Estimated by a model fitted to DFT

P-3m1 Ag2F(01-11) on P21/c PrCuS2(001) by surrogate r2SCAN+rVV10 (remark: this method failed a lab check: work of separation) => separation work 1.2 J m-2
film of orthorhombic CaTiO₃(010) on perovskite YScO₃(001) by surrogate r2SCAN+rVV10 => separation work 1.6 J m-2
P63/mcm Zr5Al3C(10-10) on P-3m1 TiTe2(0001) by surrogate r2SCAN+rVV10 => separation work 1.3 J m-2
film of tetragonal FeNi(001) on monoclinic NdS₂(010) by surrogate r2SCAN+rVV10 (remark: this method failed a lab check: work of separation) => separation work 1.9 J m-2
film of hexagonal TaS₂(0001) on NiAs-type RhTe(101̄0) by surrogate r2SCAN+rVV10 => separation work 0.4 J m-2
P6/mmm NdGa2(0001) on P213 RhSi(111) by surrogate r2SCAN+rVV10 => separation work 3.4 J m-2
film of hexagonal Ti₂AlC(0001) on tetragonal AlGaAs₂(100) [zincblende (110)] by surrogate r2SCAN+rVV10 (remark: this method failed a lab check: work of separation) => separation work 3 J m-2
film of cubic YMg(110) on rutile CoF₂(100) by surrogate r2SCAN+rVV10 (remark: this method failed a lab check: work of separation) => separation work 2.8 J m-2
film of cubic BaO(100) on rhombohedral TlBiTe₂(0001) by surrogate r2SCAN+rVV10 => separation work 0.3 J m-2
film of trigonal MgCl₂(0001) on cubic InAs(100) by surrogate r2SCAN+rVV10 => separation work 0.2 J m-2
film of cubic BaZrO₃(110) on orthorhombic Gd₃NbO₇(100) by surrogate r2SCAN+rVV10 => separation work 2 J m-2
film of hexagonal NbB₂(0001) on cubic Fe(111) by surrogate r2SCAN+rVV10 => separation work 4.9 J m-2